# Surrogate-model predictions for known or invented materials (not calculations)

ML-HSE06 + spin-orbit coupling run on AlP–InxGa1−xP (x = 0.3125) heterointerface (substrate: AlP0.75Sb0.25(001)) (remark: this method failed a lab check) finished: electron barrier from the first layer into the second = 0.57 eV
ML-HSE06 + spin-orbit coupling run on GaAs–In0.125Al0.625Ga0.25As heterointerface (substrate: AlAs0.4375P0.5625(001)) (remark: this method failed a lab check) finished: electron barrier from the first layer into the second = -0.02 eV